Surrogate-model predictions

CuAl(10-1) (C2/m) deposited on calcium(111) (Fm-3m) by surrogate r2SCAN+rVV10 → ideal work of separation (W_sep) 2.14 J/m²
TmTl(110) (Pm-3m) deposited on zinc fluoride (100) (P4_2/mnm) by surrogate r2SCAN+rVV10 (remark: this method failed a lab check: work of separation) → ideal work of separation (W_sep) 2.05 J/m²